- AlAs0.0625P0.9375/Zn0.5Cd0.5S on GaAs0.3125P0.6875(001): ML-HSE06+SOC (remark: this method failed a lab check) hole barrier from the first layer into the second 0.58 eV
- orthorhombic titanium germanide TiGe (001) (Pnma): ML-PBEsol work function 4.12 eV
- orthorhombic gallium thorium telluride Ga<sub>6</sub>ThTe<sub>8</sub> (Cmm2): ML-r2SCAN hole mass 0.69 m_e
- monoclinic AlO<sub>4</sub>N (P2<sub>1</sub>): ML-r2SCAN shear modulus 8.8 GPa